# Values estimated by a neural network (not calculations)

Sn5W8O22 (P6_3/m), F on the O site (F_O), under the most favorable growth conditions for the defect
functional: ML-r²SCAN with HSE06 band edges
remark: further charges may be stable
defect formation energy E^f for a mid-gap Fermi level: -0.02 eV

SrSnO3 (I4/mcm), Cl on the O site (Cl_O), under the most favorable growth conditions for the defect
functional: ML-r²SCAN with HSE06 band edges
remark: further charges may be stable
defect formation energy E^f for a mid-gap Fermi level: 1.57 eV

InAlO3 (P6_3/mmc), F on the O site (F_O), under the most favorable growth conditions for the defect
functional: ML-r²SCAN with HSE06 band edges
remark: further charges may be stable
defect formation energy E^f for a mid-gap Fermi level: -0.43 eV

BaSnC3O9 (P-6c2), Al on the C site (Al_C), under the most favorable growth conditions for the defect
functional: ML-r²SCAN with HSE06 band edges
remark: further charges may be stable
defect formation energy E^f for a mid-gap Fermi level: 2.17 eV

BaAc5Se4NO8 (C2/m), O-on-N antisite (O_N), under the most favorable growth conditions for the defect
functional: ML-r²SCAN with HSE06 band edges
remark: further charges may be stable
defect formation energy E^f for a mid-gap Fermi level: 1.30 eV

Ag2SnSe2S (Cmc2_1), N in an interstitial position (N_i)
functional: an ML model of the study of a defect (r²SCAN+rVV10, against HSE06's band edges)
remark: further charges may be stable
mid-gap defect formation energy in the most favourable chemical-potential limit: 3.40 eV

Zr15IrO32 (P1), Tm on the Ir site (Tm_Ir)
functional: an ML model of the study of a defect (r²SCAN+rVV10, against HSE06's band edges)
remark: further charges may be stable
mid-gap defect formation energy in the most favourable chemical-potential limit: 1.34 eV

Mg27Ge8As4S36 (P3m1), Mg-on-S antisite (Mg_S), under the most favorable growth conditions for the defect
functional: ML-r²SCAN+rVV10 with HSE06 band edges
remark: further charges may be stable
defect formation energy E^f for a mid-gap Fermi level: 3.28 eV

MgGeO3 (Cmcm), N on the O site (N_O), under the most favorable growth conditions for the defect
functional: ML-r²SCAN with HSE06 band edges
remark: further charges may be stable
defect formation energy E^f for a mid-gap Fermi level: 2.75 eV

Ba3Al2As4 (C2/c), As vacancy, in the growth that favours it most
functional: ML-r²SCAN with HSE06 band edges
remark: further charges may be stable
defect formation energy E^f for a mid-gap Fermi level: 1.39 eV

LuVO4 (I4_1/amd), Na on the Lu site (Na_Lu), under the most favorable growth conditions for the defect
functional: ML-r²SCAN with HSE06 band edges
remark: further charges may be stable
defect formation energy E^f for a mid-gap Fermi level: 2.14 eV

BaMg(CO3)2 (R-3c), Li on the Mg site (Li_Mg), under the most favorable growth conditions for the defect
functional: ML-r²SCAN with HSE06 band edges
remark: further charges may be stable
defect formation energy E^f for a mid-gap Fermi level: -0.78 eV

Ag2CdGeTe3Se (Cm), Te monovacancy (V_Te), under the most favorable growth conditions for the defect
functional: ML-r²SCAN+rVV10 with HSE06 band edges
remark: further charges may be stable
defect formation energy E^f for a mid-gap Fermi level: 1.69 eV

CuBSeS (Cc), F on the Se site (F_Se), under the most favorable growth conditions for the defect
functional: ML-r²SCAN with HSE06 band edges
remark: further charges may be stable
defect formation energy E^f for a mid-gap Fermi level: 2.16 eV

Ac2GeSe4 (Fd-3m), Sr on the Ac site (Sr_Ac)
functional: an ML model of the study of a defect (r²SCAN+rVV10, against HSE06's band edges)
remark: further charges may be stable
mid-gap defect formation energy in the most favourable chemical-potential limit: 0.09 eV

MgIn2S4 (Fd-3m), Al on the Mg site (Al_Mg), under the most favorable growth conditions for the defect
functional: ML-r²SCAN with HSE06 band edges
remark: further charges may be stable
defect formation energy E^f for a mid-gap Fermi level: -0.50 eV

Ca12Bi14O33 (I-4), interstitial Co
functional: an ML model of the study of a defect (r²SCAN, against HSE06's band edges)
remark: further charges may be stable
mid-gap defect formation energy in the most favourable chemical-potential limit: 1.44 eV

InTe (R-3m), Sb on the Te site (Sb_Te), under the most favorable growth conditions for the defect
functional: ML-r²SCAN+rVV10 with HSE06 band edges
remark: further charges may be stable
defect formation energy E^f for a mid-gap Fermi level: 0.31 eV

Rb2Zn3In2Ga6S10O6 (P1), O-on-S antisite (O_S), under the most favorable growth conditions for the defect
functional: ML-r²SCAN+rVV10 with HSE06 band edges
remark: further charges may be stable
defect formation energy E^f for a mid-gap Fermi level: 0.37 eV

BiB3O6 (P21/c), V on B's site, in the growth that favours it most
functional: ML-r²SCAN with HSE06 band edges
remark: further charges may be stable
defect formation energy E^f for a mid-gap Fermi level: 1.03 eV

SrPd(SO4)2 (R-3), Li on the Sr site (Li_Sr)
functional: an ML model of the study of a defect (r²SCAN, against HSE06's band edges, with one trapped carrier's self-interaction removed)
remark: further charges may be stable
mid-gap defect formation energy in the most favourable chemical-potential limit: 0.88 eV

ZnSbO2Cl (P21/m), interstitial Cl, in the growth that favours it most
functional: ML-r²SCAN+rVV10 with HSE06 band edges
remark: further charges may be stable
defect formation energy E^f for a mid-gap Fermi level: 2.15 eV

GaSiSe (Ima2), As on the Se site (As_Se), under the most favorable growth conditions for the defect
functional: ML-r²SCAN+rVV10 with HSE06 band edges
remark: further charges may be stable
defect formation energy E^f for a mid-gap Fermi level: 0.46 eV

Si4TeSe7 (P2), N on the Te site (N_Te), under the most favorable growth conditions for the defect
functional: ML-r²SCAN with HSE06 band edges
remark: further charges may be stable
defect formation energy E^f for a mid-gap Fermi level: 2.03 eV

K4SnO4 (P-1), Ba on K's site, in the growth that favours it most
functional: ML-r²SCAN with HSE06 band edges
remark: further charges may be stable
defect formation energy E^f for a mid-gap Fermi level: -0.69 eV

Bi3Ga5O12 (Ia-3d), interstitial Li
functional: an ML model of the study of a defect (r²SCAN, against HSE06's band edges)
remark: further charges may be stable
mid-gap defect formation energy in the most favourable chemical-potential limit: 2.06 eV

Ag2SnTe2Se (Cmc2_1), Ni in an interstitial position (Ni_i)
functional: an ML model of the study of a defect (r²SCAN+rVV10, against HSE06's band edges)
remark: further charges may be stable
mid-gap defect formation energy in the most favourable chemical-potential limit: 1.37 eV

Ba2GaGeN (P2_1/m), Si on the Ga site (Si_Ga), under the most favorable growth conditions for the defect
functional: ML-r²SCAN+rVV10 with HSE06 band edges
remark: further charges may be stable
defect formation energy E^f for a mid-gap Fermi level: 1.09 eV

IrSiS (P2_1/c), P on the S site (P_S), under the most favorable growth conditions for the defect
functional: ML-r²SCAN with HSE06 band edges
remark: further charges may be stable
defect formation energy E^f for a mid-gap Fermi level: 0.90 eV

Bi12SnO20 (I23), Zr on Bi's site, in the growth that favours it most
functional: ML-r²SCAN with HSE06 band edges
remark: further charges may be stable
defect formation energy E^f for a mid-gap Fermi level: 0.83 eV

Ge2SiSb3 (C2/m), Sb monovacancy (V_Sb), under the most favorable growth conditions for the defect
functional: ML-r²SCAN+rVV10 with HSE06 band edges
remark: further charges may be stable
defect formation energy E^f for a mid-gap Fermi level: 1.87 eV

C20H14S2 (P-1), S monovacancy (V_S), under the most favorable growth conditions for the defect
functional: ML-r²SCAN+rVV10 with HSE06 band edges
remark: further charges may be stable
defect formation energy E^f for a mid-gap Fermi level: 0.79 eV